## C4H10N14O3 (P-1), B_O center
ML-DFT-HSE06 results
remark: further charges may be stable
(0/-) defect level above the top of the valence band: 2.60 eV

## AgCd2InS4 (I-42m), N_S center
ML-DD-RSH-CAM results
remark: further charges may be stable
(0/-) defect level above the top of the valence band: 1.12 eV

## rutile-type IrO2, Nb_Ir center
ML-PBE0 results
remark: further charges may be stable
(0/-) defect level above the top of the valence band: 1.62 eV

## CaFe2O4-type CaCo2O4, N_O center
ML-DFT-HSE06 results
remark: further charges may be stable
(0/-) defect level above the top of the valence band: 1.94 eV

## CdS (R3m), Li_Cd center
ML-r2SCAN with HSE06 band edges results
remark: further charges may be stable
(0/-) defect level above the top of the valence band: 0.28 eV

## YOF (P21/c), S_F center
ML-r2SCAN with HSE06 band edges results
remark: further charges may be stable
(0/-) defect level above the top of the valence band: 1.89 eV

## ordered CdSn0.5Si0.5As2 (I-4), In_Sn center
ML-r2SCAN+rVV10 with HSE06 band edges results
remark: further charges may be stable
(0/-) defect level above the top of the valence band: 0.01 eV

## ordered CuIn0.5Al0.5Te2 (I-42m), Ni_Cu center
ML-r2SCAN+rVV10 with HSE06 band edges results
remark: further charges may be stable
(0/-) defect level above the top of the valence band: 1.09 eV

## Mg2ZnP2 (P3m1), In_Mg center
ML-r2SCAN with HSE06 band edges results
remark: further charges may be stable
(0/-) defect level above the top of the valence band: 1.46 eV

## CaAl2Ta2O9 (Cmc21), Li_Ca center
ML-DD-RSH-CAM results
remark: further charges may be stable
(0/-) defect level above the top of the valence band: 2.14 eV

## MgReCN (P63mc), N_i center
ML-r2SCAN with HSE06 band edges results
remark: further charges may be stable
(0/-) defect level above the top of the valence band: 0.43 eV

## ordered ZnTe0.125Se0.875 (F-43m), Co_Zn center
ML-r2SCAN with HSE06 band edges results
remark: further charges may be stable
(0/-) defect level above the top of the valence band: 2.03 eV

## Sr2SiO4 (P4122), Si vacancy
ML-DFT-HSE06 results
remark: further charges may be stable
(0/-) defect level above the top of the valence band: 1.75 eV

## Ba2ZnO3 (C2/c), Pt_Zn center
ML-r2SCAN with HSE06 band edges results
remark: further charges may be stable
(0/-) defect level above the top of the valence band: 2.96 eV

## CaMgGe (Pnma), H_i center
ML-r2SCAN with HSE06 band edges results
remark: further charges may be stable
(0/-) defect level above the top of the valence band: 0.00 eV

## Cu2ZnGeSeTe3 (Cm), V_Cu center
ML-DFT-HSE06 results
remark: further charges may be stable
(0/-) defect level above the top of the valence band: 0.04 eV

## Ga3AlSb4 (P-43m), Mg on Al's site
ML-r2SCAN+rVV10 with HSE06 band edges results
remark: further charges may be stable
(0/-) defect level above the top of the valence band: 0.01 eV

## beta-TeO3, N_Te center
ML-r2SCAN with HSE06 band edges results
remark: further charges may be stable
(0/-) defect level above the top of the valence band: 2.01 eV

## PaS4 (C2/c), interstitial H
ML-r2SCAN+rVV10 with HSE06 band edges results
remark: further charges may be stable
(0/-) defect level above the top of the valence band: 0.68 eV

## ZnSnF6 (R-3), vanadium-for-tin substitution
ML-DFT-HSE06 results
remark: further charges may be stable
(0/-) defect level above the top of the valence band: 4.69 eV

## chalcopyrite BeGeN2, Ni_Ge center
ML-DFT-HSE06 results
remark: further charges may be stable
(0/-) defect level above the top of the valence band: 1.43 eV

## ordered Mg0.75Zn0.25O (P4/mmm), F_O center
ML-r2SCAN with HSE06 band edges results
remark: further charges may be stable
(0/-) defect level above the top of the valence band: 4.50 eV

## Ba(PF6)2 (P1), V_F center
ML-DFT-HSE06 results
remark: further charges may be stable
(0/-) defect level above the top of the valence band: 6.67 eV

## SrClF (P4/nmm), O_F center
ML-r2SCAN with HSE06 band edges results
remark: further charges may be stable
(0/-) defect level above the top of the valence band: 2.64 eV

## ZrSi3AsBrN4 (P2), Ti_Zr center
ML-DD-RSH-CAM results
remark: further charges may be stable
(0/-) defect level above the top of the valence band: 2.02 eV

## SiC (P3m1), Fe_Si center
ML-DFT-HSE06 results
remark: further charges may be stable
(0/-) defect level above the top of the valence band: 1.28 eV

## CdCN2 (R-3m), Ag_Cd center
ML-DFT-HSE06 results
remark: further charges may be stable
(0/-) defect level above the top of the valence band: 0.76 eV

## CdAl2S4 (Fd-3m), S_Cd center
ML-DFT-HSE06 results
remark: further charges may be stable
(0/-) defect level above the top of the valence band: 1.99 eV

## CaSc2TiO6 (R3), H_i center
ML-DFT-HSE06 results
remark: further charges may be stable
(0/-) defect level above the top of the valence band: 4.50 eV

## C11H8N2 (Cc), interstitial N
ML-r2SCAN with HSE06 band edges results
remark: further charges may be stable
(0/-) defect level above the top of the valence band: 2.38 eV

## Gd2HfO5 (Cmcm), Hf_i center
ML-DD-RSH-CAM results
remark: further charges may be stable
(0/-) defect level above the top of the valence band: 6.47 eV

## Sm2MgPtO6 (P21/c), Pt on Sm's site
ML-DFT-HSE06 results
remark: further charges may be stable; 4f levels left out
(0/-) defect level above the top of the valence band: 1.64 eV